Surrogate-model predictions

According to ML-estimated r2SCAN meta-GGA, O migration by the interstitial mechanism in C (Fd-3m) (diamond-cubic, charge -2) has a migration barrier of 2.52 eV.